Surrogate-model predictions

formula & symmetry & system & method & remark & result \\
\hline
alpha-Al2O3 & R-3c & one W atom in place of a host Al atom directly beside the O_i defect & surrogate HSE06 & - & neutral binding energy 3.28 eV \\
orthorhombic Si2N2O & - & extra, interstitial Ni atom beside P at a Si site & ML-estimated HSE06 & - & binding energy (positive if they attract) (P_Si(-3) + Ni_i(0) → P_Si–Ni_i(-3)) 1.6 eV \\
rutile (TiO2) & - & B_Ti-V_Ti complex & ML-HSE06 & shallow levels aren't counted & transition level above valence band (0/-1) 0.7 eV \\
zinc-blende GaSb & - & Al-on-Ga substitution immediately neighbouring a single Cl atom replacing Sb & ML-estimated HSE06 & shallow levels aren't counted & transition level above valence band (+1/0) 0.33 eV \\
bixbyite Sc2O3 & - & Ge_Sc-Na_i complex & estimated HSE06 & shallow levels aren't counted & 0/-2 transition level relative to the CBM (downward) 0.67 eV \\
InGaZnO4 & P2/m & Na on the Ga sublattice adjacent to Sn occupying one Zn site, an ordered alloy & ML-estimated HSE06 & - & energy gain upon Na_Ga(-2) + Sn_Zn(+2) → Na_Ga–Sn_Zn(0) 1.43 eV \\
β-Si3N4 & - & interstitial O paired with one Si atom in an interstitial position at nearest-neighbour distance & ML-estimated HSE06 & - & binding energy when E_F lies at the valence band's top 1.76 eV \\
ZnTe & - & As interstitial [0], zinc-blende & ML-HSE06 & - & migration barrier 0.48 eV \\